# Output of a DFT surrogate for known or invented materials (not first-principles results)

compound  symmetry  method  remark  estimated E_gap [eV]
EuLa2S4  I-42d, tetragonal  ML-HSEsol  -  1.8
V8Al7MnO31F  Cm, monoclinic  ML-HSE06  -  2.3
ZrMnBa2Se5  Cmc21, orthorhombic  ML-HSE06  -  1.3
Cu7Ga7Sb2Se7S10  Cc, monoclinic  ML-HSE06 with spin-orbit coupling  -  1.4
Sn3AgNa3Se8  P4/nbm, tetragonal  ML-HSE06  -  1.8
Al5As3P2  C2, monoclinic  ML-HSE06  -  2.1
PCo2H  I212121, orthorhombic  ML-HSE06  -  0.0
In2PtTe5  Pmma, orthorhombic  ML-HSE06  -  0.0
Tl2RbClF2  P21/m, monoclinic  ML-HSE06  -  4.0
Ca5MgWO6F6  P1  ML-HSE06  -  5.1
Al4GaAs5  Imm2, orthorhombic  ML-HSE06  -  2.1
Rb3TaO(PO4)2  P21/c  ML-HSE06  -  5.8
Co6ZnAs2P2  Amm2, orthorhombic  ML-HSE06  -  0.0
SmCuZnTe3  P21/m, monoclinic  ML-HSE06  4f levels left out  1.0
CaLiAs  P4/nmm, tetragonal  ML-HSE06  -  1.6
Mo7Zn7ScO30  Pbcn, orthorhombic  ML-DD-r2SCANH with spin-orbit coupling  -  3.0
Tl4Sb3NO8  Pmn21, orthorhombic  ML-HSE06  -  2.3
CaMgAsI  R-3m  ML-HSE06  -  2.6
Ca2AlIrSi2  Pmc21  ML-HSE06  -  0.0
Ta5KO8  P4/m, tetragonal  ML-HSE06  -  0.0
C11H16O6  P21  ML-DD-r2SCANH with spin-orbit coupling  -  8.5
RbVO5P  P212121, orthorhombic  ML-HSE06  -  4.4
ZnCa7Sr24Se32  R3m, rhombohedral  ML-PBE0  -  3.6
MoSm6O12  R-3, rhombohedral  ML-HSE06  4f levels left out  3.6